# ML estimates for possibly hypothetical materials (not first-principles results)

A vacant N site (Va_N) in monoclinic C₅H₉N₃ in P2₁/c, #14 was studied in ML-r2SCAN with HSE06 band edges (remark: further charges may be stable), where its ε(+/0) − Ev equals 1.26 eV.

Within ML-r2SCAN meta-GGA, rhombohedral MnPb₂LiO₆ in R3, #146 is found to have a bulk elastic modulus of 102 GPa.

A vacant P site (Va_P) in rhombohedral CdHgCs₄AsP in R3m, #160 was studied in ML-DD-RSH-CAM (remark: further charges may be stable), where its ε(+/0) − Ev equals 1.49 eV.

the HfC(110)/Rh(111) interface was studied in ML-r2SCAN+rVV10 (remark: this method failed a lab check), where its interfacial work of separation equals 5.07 J m⁻².